These calculated values have been blurred a little, so none is exact

- In0.5Ga0.5As, with In and Ga in alternate (001) planes (the real alloy is mostly random), substitutional Sn on the In site directly beside a single In vacancy: approximate HSE06 (remark: Sn_In–v_In can rearrange into a lower defect; at or just beyond a band edge in HSE06) ε(+1/0) − E_V 0.17 eV
- silicon, Fe_i defect as a nearest neighbour of the B_Si substitutional defect: approximate HSE06 +1/0 level relative to the VBM 0.2 eV
- monoclinic HfO2 (P21/c), N_O-Cu_i complex: approximate HSE06 (remark: the host may rearrange around N_O–Cu_i(-2)) transition level below conduction band (0/-2) 0.9 eV
- 2H-WS2 (P63/mmc), nearest-neighbor pair of Re at a W site and O at a S site: approximate HSE06 (remark: at or just beyond a band edge in HSE06) energy of the 0/-1 transition below the conduction band bottom 0.04 eV
- monoclinic ZrO2, C at a site normally held by O and C substituting for O on neighbouring sites: approximate HSE06 (remark: a level of C_O–C_O may be missing) E_B (neutral) 4.88 eV
- bulk 2H-WSe2, O-on-Se substitution with P at a site normally held by Se as its nearest neighbour: approximate HSE06 complex binding energy for total charge 0 0.42 eV
- Al2O3, interstitial Mg [+2], θ-phase: approximate HSE06 rate-limiting migration barrier (along [0 1 0]) 0.09 eV
- monoclinic Ga2O3, Al atom occupying a Ga site paired with N substituting for O: approximate HSE06 +1/0 level relative to the VBM 1.2 eV